# Properties predicted by machine learning for known or invented materials (not first-principles results)

monoclinic lithium barium thorium oxide (Li<sub>2</sub>BaThO<sub>4</sub>) in P2/m was studied in ML-r2SCAN+rVV10 shifted to the HSE06 gap, where its index of refraction n for 589 nm light equals 1.90.